Machine-learning estimates, not calculations

Q: What does estimated r2SCAN+rVV10 give for the cubic YH2(110)/rhombohedral BiAlO3(11-20) interface (remark: this method failed a lab check: work of separation)?
A: The work per unit area to separate the interface into two free surfaces is 2.77 J/m^2.

Q: What does estimated r2SCAN+rVV10 give for the monoclinic Ni3Sn4(001)/trigonal MgI2(0001) interface (remark: this method failed a lab check: work of separation)?
A: The work per unit area to separate the interface into two free surfaces is 0.26 J/m^2.

Q: What does estimated r2SCAN+rVV10 give for the Al(001)/SrO-terminated SrTiO3(001) (cubic perovskite type) interface (remark: this method failed a lab check: a work of adhesion's change between two substrates)?
A: The reversible work per unit area to separate the interface into two free surfaces is 0.91 J/m^2.

Q: What does estimated r2SCAN+rVV10 give for the orthorhombic CuTe(001)/hexagonal AlN(0001)A interface (remark: this method failed a lab check: work of separation)?
A: The work per unit area to separate the interface into two free surfaces is 0.26 J/m^2.

Task: estimate the estimated r2SCAN+rVV10 result for the rhombohedral KHoS2(0001)/tetragonal PbTiO3(100) interface.
Answer: work per unit area to separate the interface into two free surfaces 0.47 J/m^2

Q: What does estimated r2SCAN+rVV10 give for the Na(110)/Mo2C(101) (ζ-Fe2N type) interface (remark: this method has passed no lab check, and failed one on pairs that react)?
A: The reversible work per unit area to separate the interface into two free surfaces is 1.42 J/m^2.

Q: What does estimated r2SCAN+rVV10 give for the trigonal Er2O2Se(0001)/monoclinic BiO2(111) interface?
A: The work per unit area to separate the interface into two free surfaces is 1.77 J/m^2.

Task: estimate the estimated r2SCAN+rVV10 result for the hexagonal ThIr5(10-10)/orthorhombic Pt2Ge3(201) interface.
Answer: work per unit area to separate the interface into two free surfaces 3.41 J/m^2

Task: estimate the estimated r2SCAN+rVV10 result for the hexagonal Sr(10-11)/tetragonal Hf3Te2(001) interface.
Answer: work per unit area to separate the interface into two free surfaces 1.04 J/m^2

Task: estimate the estimated r2SCAN+rVV10 result for the hexagonal LiPd(0001)/cubic GdSb(100) interface.
Answer: work per unit area to separate the interface into two free surfaces 2.35 J/m^2

Q: What does estimated r2SCAN+rVV10 give for the cubic Pt(110)/cubic Nb3Sn(110) interface?
A: The work per unit area to separate the interface into two free surfaces is 6.23 J/m^2.

Task: estimate the estimated r2SCAN+rVV10 result for the Ba(110)/V-terminated VB2(0001) (aluminium diboride type) interface (remark: this method has passed no lab check, and failed one on pairs that react).
Answer: reversible work per unit area to separate the interface into two free surfaces 1.79 J/m^2

Task: estimate the estimated r2SCAN+rVV10 result for the tetragonal Ti5Se4(110)/hexagonal Lu(10-10) interface.
Answer: work per unit area to separate the interface into two free surfaces 1.91 J/m^2

Q: What does estimated r2SCAN+rVV10 give for the tetragonal CoSn2(101)/cubic Pt(100) interface?
A: The work per unit area to separate the interface into two free surfaces is 3.4 J/m^2.

Q: What does estimated r2SCAN+rVV10 give for the cubic CaS(100)/hexagonal ZnO(10-10) interface?
A: The work per unit area to separate the interface into two free surfaces is 0.94 J/m^2.

Q: What does estimated r2SCAN+rVV10 give for I-42d CuPN2(101) on Fm-3m MgO(100)?
A: The work per unit area to separate the interface into two free surfaces is 1.1 J/m^2.

Task: estimate the estimated r2SCAN+rVV10 result for the cubic TbZn(110)/monoclinic CoGe(110) interface.
Answer: work per unit area to separate the interface into two free surfaces 3 J/m^2

Q: What does estimated r2SCAN+rVV10 give for the cubic Au(110)/orthorhombic BaZnF4(010) interface (remark: this method failed a lab check: work of separation)?
A: The work per unit area to separate the interface into two free surfaces is 0.48 J/m^2.

Q: What does estimated r2SCAN+rVV10 give for Pm-3m Ba3SnO(100) on P4/mmm NbRu(111)?
A: The work per unit area to separate the interface into two free surfaces is 2.53 J/m^2.

Q: What does estimated r2SCAN+rVV10 give for F-43m SiC(110) on P-4m2 HgCdTe2(112) [zincblende (110)]?
A: The work per unit area to separate the interface into two free surfaces is 1.12 J/m^2.

Task: estimate the estimated r2SCAN+rVV10 result for R-3c Ni3C(10-14) on Cmcm TlI(010) (remark: this method failed a lab check: work of separation).
Answer: work per unit area to separate the interface into two free surfaces 1.42 J/m^2

Task: estimate the estimated r2SCAN+rVV10 result for P63/mmc InSe(0001) on P-3m1 Pr2O3(01-11).
Answer: work per unit area to separate the interface into two free surfaces 0.46 J/m^2

Q: What does estimated r2SCAN+rVV10 give for the tetragonal Fe2B(001)/cubic Cu(111) interface?
A: The work per unit area to separate the interface into two free surfaces is 3.66 J/m^2.

Q: What does estimated r2SCAN+rVV10 give for the tetragonal Pa(110)/orthorhombic NiSi(011) interface?
A: The work per unit area to separate the interface into two free surfaces is 3.86 J/m^2.